Machine-learning estimates for possibly hypothetical materials.

Zr2CoBi (P21/m), (10-2) surface; ML-RPBE; RPBE Ead(CO): -1.95 eV